Calculated results with some random noise added

{"compound": "HfO2", "space_group": "Pca21", "system": "Si on Hf's site next to a vacancy of O", "method": "approximate DFT-HSE06", "binding energy E_b (Si_Hf^{-2} + V_O^{-2} -> (Si_Hf–V_O)^{-4}, isolated defects minus complex) [eV]": 1.04}